These calculated values have been blurred a little, so none is exact

diamond cubic Si (Fd-3m), one C atom in place of a host Si atom with the Si vacancy as its nearest neighbour by approximate HSE06 → ε(-1/-2) − E_V 0.73 eV
HfZrO4 (Pc), La_Zr substitutional defect and Y occupying one Zr site side by side, an ordered alloy by approximate HSE06 (remark: the host may rearrange around La_Zr–Y_Zr(+2); the host may rearrange around La_Zr–Y_Zr(+1)) → transition level above valence band (+2/+1) 0.22 eV